Estimated by a model fitted to DFT

compound, method, remark, W_sep [J/m^2]
Cmcm TiSi2(010) on F-43m AlP(110), surrogate r2SCAN+rVV10, this method failed a lab check: work of separation, 1.78
Sr-terminated SrSnO3(010) (orthorhombic perovskite type) covered by Nb(110), surrogate r2SCAN+rVV10, this method failed a lab check: a work of adhesion's change between two substrates, 1.39
R-3 SbI3(0001) with a R-3m PtCoO2(0001) overlayer, surrogate r2SCAN+rVV10, this method failed a lab check: work of separation, 1.77
F-43m BeS(100) with a Cmcm ScSi(001) overlayer, surrogate r2SCAN+rVV10, this method failed a lab check: work of separation, 1.42
R-3m Bi4Se3(0001) with a P6/mmm HfB2(11-20) overlayer, surrogate r2SCAN+rVV10, -, 1.38
P4_2/mnm TaO2(100) with a Pm-3m ScPd3(111) overlayer, surrogate r2SCAN+rVV10, -, 2.12
Fm-3m Ag(100) with a P6_3/mmc Pt2Si3(0001) overlayer, surrogate r2SCAN+rVV10, -, 1.92
Nb(110) on Al-ended Ti3AlC2(0001) (312 MAX structure), surrogate r2SCAN+rVV10, "this method has passed no lab check, and failed one on pairs that react", 3.93